Estimates, from a fitted model

For each compound: ML-estimated indentation hardness [gigapascals]; ML-estimated Debye temperature [kelvin]; ML-estimated highest phonon frequency [cm⁻¹]; ML-estimated volume per atom [Å³ per atom]; ML-estimated energy of formation [eV per atom]
Si3Pt5 = 7.9, 280, 401, 15.01, -0.64
Ir7Mn3 = 4.56, 370, 233, 13.87, -0.19
lanthanum iron garnet (La3Fe5O12) = 9.9, 480, 724, 12.86, -2.6
Ca4N3 = 4.84, 450, 588, 18.15, -0.9
In0.75Ga0.25Sb = 3.01, 220, 205, 32.6, -0.15
Mo0.53W0.47 = 3.45, 410, 246, 15.64, -0.04
ScAu2Sn = 2.13, 180, 168, 18.95, -0.64
Dy3AlSb4 = 3.37, 240, 230, 27.6, -1.0
OsRh3Y = 5.5, 290, 275, 16.23, -0.40
Ta0.93Ni0.07 = 5.1, 260, 215, 17.70, -0.03
Ti0.7W0.3C = 34.7, 780, 704, 10.26, -0.77
Sc2Ir4Pd2C = 7.8, 280, 506, 14.27, -0.69
HgPt2S3 = 2.39, 190, 377, 19.11, -0.37
GdCeRh3C3 = 7.7, 320, 882, 14.55, -0.52
Eu(MnGa)2 = 3.69, 260, 235, 20.1, -0.38
Ta0.6Co0.4C (Fm-3m, no. 225) = 19.8, 550, 753, 9.99, -0.33
Tb0.7La0.3RhIn5 = 2.14, 240, 197, 22.9, -0.51
Mn2Mo3 = 8.6, 400, 321, 14.11, 0.01
B3Mo7 = 21.3, 580, 570, 12.29, -0.32
HfIn2 (Cmcm, no. 63) = 2.28, 240, 171, 21.8, -0.27
ZrBi2O5 = 4.13, 320, 727, 14.48, -2.2